Machine-learning estimates, not calculations

estimated r²SCAN+rVV10 run on NbAu2 (10-10) deposited on GaF3 (01-12) (remark: this method failed a lab check: work of separation) finished: work of separation = 2.17 J/m²
estimated r²SCAN+rVV10 run on Pm-3m ScRh3(100) on P6/mmm NbB2(11-20) finished: work of separation = 4.87 J/m²
estimated r²SCAN+rVV10 run on Fe (110) deposited on Sc3InN (110) finished: work of separation = 2.54 J/m²
estimated r²SCAN+rVV10 run on CuAu(101) on Ta-ended TaN(0001) (tungsten carbide structure) (remark: this method has passed no lab check, and failed one on pairs that react) finished: work of separation = 4.3 J/m²